Q: What does ML-r2SCAN give for ZrSc2AgPd7Rh9 [P4/mmm]?
A: The imaginary dielectric function ε$_2$ (interband only) at 5 eV is 7.19.

Task: estimate the ML-r2SCAN+rVV10 result for La$_4$Sb$_3$Cl [I4/mmm, no. 139].
Answer: energy of cohesion 5.06 eV atom⁻¹

Q: What does ML-r2SCAN give for RhCd$_2$Cs$_3$F$_{10}$ [P2$_1$/c, no. 14]?
A: The m$_e$* along c is 2.41 m_0.

Task: estimate the ML-r2SCAN result for Dy2Pd3PtAg4 [P-4m2].
Answer: transverse speed of sound 1.68 km/s